crystal  theory  remark  work of separation [J/m²]
stack of two LuAgP2Se6 monolayers  ML-r²SCAN+rVV10  this method failed a lab check  0.256
bilayer YSe3  ML-r²SCAN+rVV10  this method failed a lab check  0.372
stack of two MnI2 monolayers  ML-r²SCAN+rVV10  this method failed a lab check  0.198
bilayer Sb2Te2S  ML-r²SCAN+rVV10  this method failed a lab check  0.309
stack of two ZrTe2 monolayers  ML-r²SCAN+rVV10  this method failed a lab check  0.323
bilayer VI2  ML-r²SCAN+rVV10  this method failed a lab check  0.206
bilayer Sr2CuO2Br2  ML-r²SCAN+rVV10  this method failed a lab check  0.297
stack of two CoSBr monolayers  ML-r²SCAN+rVV10  this method failed a lab check  0.284